Within ML-r2SCAN+rVV10, a (10-1)-oriented surface of PdCu2Sb2 in No. 12 is found to have a vacuum work function of 4.6 eV. Within ML-r²SCAN, CrPt9Pb2 in No. 123 is found to have a plasma energy ħω_p of 2.9 eV. Fr4Ca4HfSn4S14 in No. 2 (temperature: 300 K) was studied in ML-r²SCAN, where its lattice thermal conductivity without isotope scattering equals 0.6 W/m·K. Within ML-r2SCAN+rVV10, Pm-3m Ca3PN(100) on P213 FeSi(100) (remark: this method failed a lab check) is found to have an ideal work of separation (W_sep) of 2.3 J/m². Within ML-r²SCAN, TiV3Ga8Pd36 in P4mm is found to have an estimated band-gap energy of 0.0 eV. Within ML-r²SCAN, a (10-17)-oriented surface of Ti3AgC in No. 160 is found to have a vacuum work function of 3.8 eV. Within ML-r2SCAN+rVV10, amorphous zinc germanium silicon indium oxide (Ge/(Zn+Ge+Si+In) = 0.35, Si/(Zn+Ge+Si+In) = 0.11, In/(Zn+Ge+Si+In) = 0.03) (remark: a learned potential made the glass) is found to have an elastic modulus of 79 GPa. crystalline WAg/amorphous Al2O3 was studied in ML-r²SCAN (remark: a learned potential made the glass; this method failed a lab check), where its EWF equals 4.2 eV. Y3HfNi4 in Pmmm was studied in ML-r²SCAN, where its ΔHf equals -0.3 eV atom⁻¹. The (001) surface of HfTi2Mo in P4/mmm was studied in ML-RPBE, where its energy of adsorption of OH (GGA-RPBE) equals -1.8 eV. Li3Y3SnS8 in No. 166 was studied in ML-r²SCAN, where its mh equals 1.1 mₑ. amorphous Ge-Pt-Te (31 at.% Pt and 30 at.% Te, balance Ge) was studied in ML-r2SCAN+rVV10 (remark: a learned potential made the glass), where its ΔE_form equals -0.2 eV atom⁻¹.